Surrogate-model predictions

platinum digermanide (101) [Pnnm]/nickel disilicide (111) [Fm$\bar{3}$m] by ML-estimated r2SCAN+rVV10 -> work of separation per unit area 2.1 J/m²